A fitted model's guesses for known or invented materials (not simulated directly):

ML-r2SCAN+rVV10 run on hexagonal CdSe(0001)B deposited on YOF(01-12) finished: interface dipole potential = 0.54 eV
ML-r²SCAN run on ScV6N3S6 (C2/m, #12) finished: elastic modulus c13 = 59 GPa
ML-r²SCAN run on Ni2RhZnC (P4/mmm) finished: volume = 11.2 A^3/atom
ML-r2SCAN+rVV10 run on Cu13Ta4Bi2WS20 (P-42m, #111) finished: min(E_non-FM) − E_FM = 1 meV per magnetic atom
ML-HSE06 + spin-orbit coupling run on In0.5Al0.0625Ga0.4375As/In0.5Al0.375Ga0.125As on InP(001) finished: predicted E_g(In0.5Al0.0625Ga0.4375As) = 0.74 eV
ML-HSE run on Cd2ZnTe3 (Cc), Li on Cd's site (remark: further charges may be stable) finished: (0/-) acceptor level below the conduction band = 1.74 eV
ML-r²SCAN run on BaAu (Pnma, #62) finished: Debye sound velocity v_D = 1.43 km s⁻¹
ML-r2SCAN+U run on MnTa(PO4)2 (P21/m, #11) finished: Curie–Weiss temperature = -18 K